Surrogate-model predictions for materials that may not exist

| Crystal | Space group | Method | Result |
|---|---|---|---|
| Ca8Y15AgO32 | C2/m | ML-HSE06 hybrid DFT | predicted band-gap energy 1.99 eV |
| Mg3Ti4ReN8 | R-3m | ML-r²SCAN, quasi-harmonic to first order | direction-averaged linear expansion coefficient α_L(300 K) computed with the r2SCAN functional 8.8 10⁻⁶/K |